These calculated values have been blurred a little, so none is exact

| compound | space group | case | functional | remark | result |
|---|---|---|---|---|---|
| monoclinic HfO2 | P21/c | Mg on Hf's site next to Ta on Hf's site | approximate HSE06 | the host may rearrange around Mg_Hf–Ta_Hf(+1) | ε(+/-) − Ev 0.69 eV |
| 4H-silicon carbide | - | complex formed by S replacing C and S replacing C | approximate HSE06 | S_C–S_C(+4) may not be converged | pairing energy (S_C^2+ + S_C^2+ → (S_C–S_C)^4+, positive means attraction) -1.25 eV |